Estimates for ideal, clean interfaces

film of orthorhombic Ca2Si(100) on cubic BaZrO3(100) by ML-estimated r2SCAN+rVV10 → work of separation 1.7 J/m²
film of orthorhombic SrHfO3(010) on orthorhombic Sr2Nb2O7(010) by ML-estimated r2SCAN+rVV10 → work of separation 1.2 J/m²
CuAu(101) on a BaF2(111) substrate by ML-estimated r2SCAN+rVV10 (remark: this method failed a lab check: a work of adhesion's change between two substrates) → work of separation 0.5 J/m²
film of tetragonal FeNi(100) on cubic LiCl(100) by ML-estimated r2SCAN+rVV10 (remark: this method failed a lab check: work of separation) → work of separation 0.6 J/m²
film of cubic Fe(110) on hexagonal Sr(10-11) by ML-estimated r2SCAN+rVV10 → work of separation 2.2 J/m²
R-3m PtCoO2(0001) on I41md TaP(001) by ML-estimated r2SCAN+rVV10 → work of separation 7.3 J/m²
film of hexagonal Hf3Al3C5(0001) on cubic MgAl2O4(111) by ML-estimated r2SCAN+rVV10 (remark: this method failed a lab check: work of separation) → work of separation 2.5 J/m²
film of trigonal PtSe2(0001) on hexagonal C(0001) by ML-estimated r2SCAN+rVV10 → work of separation 0.3 J/m²